Estimates, from a fitted model

# ML-estimated band gap [electron-volts]; ML-estimated volume per atom [Å³ per atom]; ML-estimated formation energy [eV per atom]
As2MgSn: 1.11, 27.1, -0.37
Zn2AgBiO3Cl2: 2.78, 17.82, -1.3
Se5Zr2: 1.04, 24.3, -1.4
Nb3O12RbSe2: 3.46, 15.04, -2.2
RuSeSn: 0.52, 19.30, -0.34
BrO2SbSn: 2.41, 20.4, -1.3
Cs2GeO6W: 4.11, 18.32, -2.2
InAs0.63Sb0.37: 0.13, 30.2, -0.23
K7O6Zn2: 3.11, 19.39, -1.5
CoMnO12Ta4: 2.75, 11.52, -2.8
KLaS7V2: 1.47, 23.3, -1.3
RbBa2BBr2O3: 5.73, 25.2, -2.8
Nd2OSe2: 2.22, 22.9, -2.8
In0.89Ni0.11TaO4 (P2/c, monoclinic): 4.50, 11.89, -2.6
Ag3SBr0.93I0.07: 1.05, 22.1, -0.24
K2Be2Te3: 2.82, 30.3, -0.8
Cd2Cs2Te3: 2.44, 40.1, -0.9
GaAs0.07P0.93: 2.17, 20.4, -0.51
Ba4NaO6Y: 4.43, 18.42, -3.0
Ag2Cs2Se4Ti: 2.02, 30.2, -1.0
As3NiSi3: 0.83, 18.47, -0.22
O4PRbSn: 4.20, 17.13, -2.3
Si0.17Ge0.83Ru: 0.20, 13.94, -0.40
BaNa2S6Si2: 3.81, 24.2, -1.4
Fm-3m Cd0.92Y0.08O: 2.81, 13.48, -1.5
Ca6HoNaO10Ti: 4.33, 13.45, -3.3
TiO1.04S0.96: 1.20, 14.84, -2.3
Ba2ZnGe2S7: 3.25, 26.0, -1.3
Cs3LiS4Ti: 3.06, 32.0, -1.6
Cs2Se4Zn3: 3.19, 28.8, -1.1
BaGdKO4Pd: 1.93, 15.97, -2.5
InCl2.94F0.06: 4.92, 26.4, -1.4